glassy Mo₃₈Cu₂₈Co₂₁B₁₃; ML-r²SCAN (remark: a learned potential made the glass); E_form: 0.18 eV atom⁻¹